Please note that all values here are machine-learned estimates of the indicated method's results, not actual calculations or measurements. Some random noise has been added.

The surrogate r2SCAN interfacial work of separation (both surfaces relaxed, impurity retained by the one that binds it more strongly) for AgMg(110) on N-ended ε-Fe2N-type Ta2N(11-21) with 5.9e14 atoms/cm² of Al between them (remark: not checked against measurements) is 1.53 J/m2.
With exchange and correlation described by surrogate r2SCAN, the work of separation (relaxed separated slabs minus the joined interface, per unit area, with the impurity on its preferred side) for a layer of Pt(001) on a substrate of Re-ended rhenium diboride-type ReB2(0001) with 8.0e14 F atoms per square centimetre sandwiched between them (remark: not checked against measurements) is 1.3 J/m².
Here the work of separation (relaxed, with the impurity staying on whichever surface gives the lower energy) for the interface between K(110) and FeB-type TiSi(001) containing 1.43 ML of Cl (remark: this method has passed no lab check, and failed one on pairs that react) is given by surrogate r2SCAN+rVV10 as 0.7 J/m².
The work of separation after relaxation for the interface between Rh(111) and PtCoO2(01-12) (delafossite structure) containing an amount of B equivalent to 0.50 ML (remark: this method has passed no lab check, and failed one on pairs that react), according to surrogate r2SCAN+rVV10, is 3.4 J/m².
System: Au(111) in contact with V-ended SrVO3(001) (cubic perovskite structure) across an interface containing 1/3 ML of O (remark: not checked against measurements); functional: surrogate r2SCAN; impurity-modified work of separation: about 0.1 J/m2.
